Surrogate-model predictions for possibly hypothetical materials (not simulated directly)

Task: estimate the ML-r2SCAN result for a-SiO2/(In,Li)Ox/a-HfO2 (In:Li = 75:25 in the interlayer) (remark: a learned potential made the glass; this method failed a lab check; the HfO2 is largely crystalline).
Answer: ΔVth -0.423 V

Q: What does ML-r2SCAN give for a-SiO2/(Ti,U)Ox/a-HfO2 (Ti:U = 50:50 in the interlayer) (remark: a learned potential made the glass; this method failed a lab check; the HfO2 is largely crystalline)?
A: The ΔVth is -0.208 V.

Q: What does ML-r2SCAN give for a-SiO2/(Al,Mg)Ox/a-HfO2 (Al:Mg = 75:25 in the interlayer) (remark: a learned potential made the glass; this method failed a lab check; the HfO2 is largely crystalline)?
A: The ΔVth is 0.013 V.

Task: estimate the ML-r2SCAN result for a-SiO2/(Sr,Be)Ox/a-HfO2 (Sr:Be = 50:50 in the interlayer) (remark: a learned potential made the glass; this method failed a lab check; the HfO2 is largely crystalline).
Answer: ΔVth -0.660 V

Task: estimate the ML-r2SCAN result for amorphous SiO2/HfO2 with an oxide layer of 75% Ce and 25% Ti (remark: a learned potential made the glass; this method failed a lab check; the HfO2 is largely crystalline).
Answer: ΔVth -0.449 V

Task: estimate the ML-r2SCAN result for a-SiO2/(In,Po)Ox/a-HfO2 (In:Po = 75:25 in the interlayer) (remark: a learned potential made the glass; this method failed a lab check; the HfO2 is largely crystalline).
Answer: ΔVth -0.438 V

Q: What does ML-r2SCAN give for a-SiO2/(Y,Dy)Ox/a-HfO2 (Y:Dy = 75:25 in the interlayer) (remark: a learned potential made the glass; this method failed a lab check; the HfO2 is largely crystalline)?
A: The ΔVth is -0.390 V.

Task: estimate the ML-r2SCAN result for a-SiO2/(Ge,Y)Ox/a-HfO2 (Ge:Y = 75:25 in the interlayer) (remark: a learned potential made the glass; this method failed a lab check; the HfO2 is largely crystalline).
Answer: ΔVth -0.118 V

Q: What does ML-r2SCAN give for a-SiO2/(Be,Yb)Ox/a-HfO2 (Be:Yb = 50:50 in the interlayer) (remark: a learned potential made the glass; this method failed a lab check; the HfO2 is largely crystalline)?
A: The ΔVth is -0.139 V.

Task: estimate the ML-r2SCAN result for a-SiO2/(In,Tb)Ox/a-HfO2 (In:Tb = 50:50 in the interlayer) (remark: a learned potential made the glass; this method failed a lab check; the HfO2 is largely crystalline).
Answer: ΔVth -0.268 V

Q: What does ML-r2SCAN give for amorphous SiO2/HfO2 with an oxide layer of 75% W and 25% Pb (remark: a learned potential made the glass; this method failed a lab check; the HfO2 is largely crystalline)?
A: The ΔVth is -0.447 V.

Q: What does ML-r2SCAN give for amorphous SiO2/HfO2 with an oxide layer of Ac, at 10.9×10¹⁴ cations/cm² (remark: a learned potential made the glass; this method failed a lab check; the HfO2 is largely crystalline)?
A: The ΔVth is -0.599 V.

Q: What does ML-r2SCAN give for a-SiO2/(Al,U)Ox/a-HfO2 (Al:U = 50:50 in the interlayer) (remark: a learned potential made the glass; this method failed a lab check; the HfO2 is largely crystalline)?
A: The ΔVth is -0.010 V.

Q: What does ML-r2SCAN give for amorphous SiO2/HfO2 with an oxide layer of 50% Ba and 50% Sr (remark: a learned potential made the glass; this method failed a lab check; the HfO2 is largely crystalline)?
A: The ΔVth is -1.289 V.

Q: What does ML-r2SCAN give for a-SiO2/(Ge,W)Ox/a-HfO2 (Ge:W = 50:50 in the interlayer) (remark: a learned potential made the glass; this method failed a lab check; the HfO2 is largely crystalline)?
A: The ΔVth is -0.198 V.

Q: What does ML-r2SCAN give for a-SiO2/(Ac,Ra)Ox/a-HfO2 (Ac:Ra = 50:50 in the interlayer) (remark: a learned potential made the glass; this method failed a lab check; the HfO2 is largely crystalline)?
A: The ΔVth is -0.861 V.